β-Al0.5In0.25Ga1.25O3/β-Al0.5Ga1.5O3 on β-Al0.75Ga1.25O3(001) by an ML model of a dielectric-dependent hybrid + SOC (remark: this method failed a lab check) -> conduction band offset ΔE_c (positive if lower in β-Al₀.₅In₀.₂₅Ga₁.₂₅O₃) 0.26 eV
MgSe0.8125Te0.1875/Al0.5Ga0.5Sb on In0.3125Ga0.6875Sb(001) by ML-HSE06 + SOC (remark: this method failed a lab check) -> conduction band offset ΔE_c (positive if lower in MgSe₀.₈₁₂₅Te₀.₁₈₇₅) 0.03 eV
solid solution of barium in aluminum at a temperature of 400 K by ML-r2SCAN meta-GGA -> free energy of grain boundary segregation -2.27 eV
CuOHBr [I4/mmm, No. 139] by ML-r²SCAN+rVV10 -> predicted band gap 0.64 eV
WSrO₄ [P4/nbm, No. 125], Y-for-Sr substitution by ML-r²SCAN with HSE06 band edges (remark: further charges may be stable) -> (0/-) CTL above the VBM 5.29 eV
Al₁₂RuCu [Amm2, No. 38] by ML-r2SCAN meta-GGA -> predicted band gap 0.00 eV
CaFe2O4-type In₂SrO₄, N-for-O substitution, defect formation energy minimized over growth conditions by ML-r²SCAN with HSE06 band edges (remark: further charges may be stable) -> midgap formation energy 2.74 eV
Pmmn RuB2(110) on Pnma GeSe(001) by ML-r²SCAN+rVV10 with HSE06 band edges (remark: this method failed a lab check) -> n-type SBH 0.86 eV
ML TiS₃ on an As(01-12) electrode by ML-r²SCAN+rVV10 -> unrelaxed work of separation W_sep 0.37 J m-2
GaMgBiS₄ [Imma, No. 74], neutral vacancy on the S sublattice, S-rich chemical potentials by ML-r2SCAN meta-GGA -> defect formation energy 1.42 eV
LaAsO4 [C2] by ML-r²SCAN, quasi-harmonic to first order -> average linear CTE at 300 K (r2SCAN) 7.0 ppm/°C
a-TiO₂–P₂O₅–HfO₂ (68.5 mol% TiO₂, 12.4 mol% P₂O₅, 19.1 mol% HfO₂) by ML-r²SCAN+rVV10 (remark: a learned potential made the glass) -> density ρ 4.39 g/cc
interface of Mg₀.₅Hg₀.₅S with In₀.₁₂₅Al₀.₆₈₇₅Ga₀.₁₈₇₅P, strained to GaAs (001) by ML-HSE06 + SOC (remark: this method failed a lab check) -> conduction band offset ΔE_c (positive if lower in Hg₀.₅Mg₀.₅S) 0.65 eV
In0.6875Ga0.3125P/ZnS0.625Te0.375 on GaAs(001) by ML-HSE06 + SOC (remark: this method failed a lab check) -> conduction band offset ΔE_c (positive if lower in In₀.₆₈₇₅Ga₀.₃₁₂₅P) 0.36 eV
Ir₃AgSc₆Hf₂Y₄ [C2/m, No. 12] by ML-r2SCAN meta-GGA -> shear modulus 29.3 GPa
Zn₂AcNaTe₄ [P-3m1, No. 164] by ML-r²SCAN+rVV10 -> shear modulus 14.4 GPa
Li₅Ge₄ (0001) surface [P-3m1, No. 164] by ML-r2SCAN meta-GGA -> E_vac − E_F 2.84 eV
WTaHf₄Ca₃N₁₁ [P2₁/m, No. 11] by ML-r2SCAN meta-GGA -> high-frequency dielectric constant 8.3
KTl8YTe6 [I4/m], (110) surface, from the bulk band edges by ML-HSE06 hybrid DFT -> IP 4.03 eV
ZrMg₃BC₄ [R3m, No. 160] by ML-r2SCAN meta-GGA -> predicted band gap 0.00 eV
TiPaKO₅ [C2, No. 5] by ML-r2SCAN meta-GGA -> predicted band gap 3.43 eV
rhombohedral LaAlO₃(11-20) on top of pyrochlore La₂Zr₂O₇(110) by ML-r²SCAN+rVV10 (remark: this method failed a lab check) -> work per unit area to separate the interface into two free surfaces 1.09 J m-2
La0.5Bi0.5Al0.25Sc0.75O3/NaTaO3 on LaAl0.75Y0.25O3(001) by an ML model of a dielectric-dependent hybrid + SOC (remark: this method failed a lab check) -> conduction band offset ΔE_c (positive if lower in La₀.₅Bi₀.₅Al₀.₂₅Sc₀.₇₅O₃) -0.33 eV
Au₉Nb₂Mo₇ [Fm-3m, No. 225], neutral vacancy on the Au sublattice, Au-rich chemical potentials by ML-DFT (PBEsol) -> defect formation energy 1.13 eV
V₄NbMnNa₂CO₁₅ [P2₁/c, No. 14] by ML-r²SCAN+U -> m_h* 11.3 m_e
ZnTe [P63mc], Te migration by the interstitial mechanism, path: the easiest by ML-HSE06 on a learned potential's paths -> activation energy for migration 0.19 eV
La₂PoTe₃ [P-4m2, No. 115] by ML-r²SCAN+rVV10 -> enthalpy of formation -1.58 eV per atom
Ge0.9375Sn0.0625/Si0.21875Ge0.78125 on Si0.5Ge0.5(001) by ML-HSE06 + SOC (remark: this method failed a lab check) -> conduction band offset ΔE_c (positive if lower in Ge₀.₉₃₇₅Sn₀.₀₆₂₅) -0.01 eV
Ti(0001) on PbWO4(101) (scheelite structure) by ML-r²SCAN+rVV10 with HSE06 band edges -> n-type SBH 1.21 eV
P-3m1 TiSe2(0001) on I-42d AgAlS2(101) by ML-r²SCAN+rVV10 with HSE06 band edges (remark: this method failed a lab check) -> n-type SBH 2.29 eV
Sc₃Te₂S₂ [C2/m, No. 12] by ML-r²SCAN+rVV10 (remark: without LO-TO splitting) -> highest optical phonon frequency at Γ 315 cm⁻¹
orthorhombic perovskite NaMgF₃(010) on top of orthorhombic BaSiN₂(010) by ML-r²SCAN+rVV10 (remark: this method failed a lab check) -> work per unit area to separate the interface into two free surfaces 0.79 J m-2